Values estimated by a neural network (not simulated directly)

When Ag₂NiFeF₉ [Cm] is calculated with ML-r²SCAN+U, the ε_s is 8.2. We ran ML-r2SCAN on FeCr₄KSeS₇ [F4̄3m] and found that its mean linear CTE at 300 K is 9.6 ppm/°C. We ran ML-r2SCAN on Au₃Ag₁₃Cu₁₁In [I4mm] and found that its ω_p is 7.09 eV. We ran ML-r2SCAN on Rb2CoGeS4 [Pc] (at 300 K) and found that its isotopically pure κ_ph is 0.67 W/(m K). We ran ML-r2SCAN on In₄IrSr [Pmma] and found that its predicted VBM–CBM gap is 0.00 eV. We ran ML-r²SCAN+D4 on Tl₃CsSe₂ [C2/m] and found that its enthalpy of formation is -0.67 eV atom⁻¹. When SrCdF4 [I41/a] is calculated with ML-HSE06, the predicted VBM–CBM gap is 6.59 eV. When a native Ca interstitial (Caᵢ) in CaSb₂O₄ [C2/m] is calculated with ML-r²SCAN with HSE06 band edges (remark: further charges may be stable), the (0/+1) thermodynamic transition level above the valence band edge is 2.98 eV. When CaSnO₃(010) (Pnma) grown on AlN(0001)B (P6₃mc), lattice match 2 is calculated with ML-r²SCAN+rVV10 (remark: this method failed a lab check), the work of separation W_sep is 3.49 J/m^2. We ran ML-r2SCAN on a GeO₂(010) slab [Pbca] (from the bulk band edges) and found that its VBM depth below vacuum is 8.80 eV. We ran ML-r2SCAN on Y2Ti9CrC3 [Fmmm] and found that its compression modulus is 114 GPa. When Hf incorporated on the Lu sublattice (HfLu) in Ti₄Lu₂O₁₁ [C2/c] is calculated with ML-r²SCAN with HSE06 band edges (remark: further charges may be stable), the (0/+1) thermodynamic transition level above the valence band edge is 4.14 eV. When the β-NaFeO2-type LiGaO₂(100)/RuAl(110) interface is calculated with ML-r²SCAN+rVV10 (remark: this method failed a lab check), the work of separation W_sep is 2.03 J/m^2. When a neutral vacant Ru site (VRu) in RuYSi [P6̄2m] (Ru-rich conditions) is calculated with ML-r2SCAN, the E_f is 2.09 eV. When Cu5Pt4O9 [I-42m] is calculated with ML-HSE06, the predicted VBM–CBM gap is 2.03 eV. When an AuGa contact to GaN(0001) is calculated with ML-r²SCAN with HSE06 band edges (remark: this method failed a lab check), the n-type Schottky barrier is 1.04 eV. When Al₂NiS₄ [Imma] is calculated with ML-r2SCAN, the electron effective mass is 1.18 m_e. When a TiMg₂Ge₂Se₈(001) slab [P2₁2₁2₁] is calculated with ML-r²SCAN+rVV10, the E_surf is 0.32 J/m^2. We ran ML-r2SCAN on Sr3CaTi4O12 [Pm] (remark: without LO-TO splitting) and found that its highest-frequency Γ mode without LO–TO splitting is 830 cm^-1. We ran ML-r2SCAN on Y3MgAl2 [P4/mmm] and found that its compression modulus is 57 GPa. We ran ML-r2SCAN on Th₄Mg₂H₁₃ [P3m1] and found that its predicted VBM–CBM gap is 0.00 eV. When NiCuSe₄ [C2/m] is calculated with ML-r2SCAN, the enthalpy of formation is -0.18 eV atom⁻¹. We ran ML-r²SCAN with HSE06 band edges on a PtGe₂ contact to ZnS(110) (remark: this method failed a lab check) and found that its n-type Schottky barrier is 1.67 eV. We ran ML-r²SCAN+rVV10 with HSE06 band edges on a Bi₄Se₃(0001) (R3̄m)/BeO(112̄0) (P6₃mc) Schottky contact, lattice match 4 (remark: this method failed a lab check) and found that its n-type Schottky barrier is 5.17 eV. We ran ML-r2SCAN on SrMg2Sc2Zn5Ga3 [P4/nmm] and found that its predicted VBM–CBM gap is 0.00 eV. We ran ML-r²SCAN+rVV10 on Ce₃Na₅Se₈ [R3̄m] and found that its compression modulus is 37.9 GPa. When amorphous Si69Y20Ta11 oxide is calculated with ML-r2SCAN (remark: a learned potential made the glass), the per-atom formation energy is -3.07 eV atom⁻¹. When a-Zn₂₈.₈Ga₁₁In₅.₉O₅₄.₂ is calculated with ML-r2SCAN (remark: a learned potential made the glass), the ε_s is 12.8. When amorphous Si96Al4 oxynitride with 83% N is calculated with ML-r2SCAN (remark: a learned potential made the glass), the ε_s is 8.0. When a Rh₂V(130) slab [Immm] is calculated with an ML model of the study of adsorption in HSE06+D4 (starting from r²SCAN's structures), the energy of adsorption of hydrogen from D4-corrected HSE06 is -0.98 eV. We ran ML-r²SCAN+rVV10 with HSE06 band edges on monolayer antimonene on Cr(110) (remark: this method failed a lab check) and found that its n-type Schottky barrier is 0.82 eV. When a ZrN contact to c-BN(110) is calculated with ML-r²SCAN with HSE06 band edges (remark: this method failed a lab check), the n-type Schottky barrier is 2.78 eV.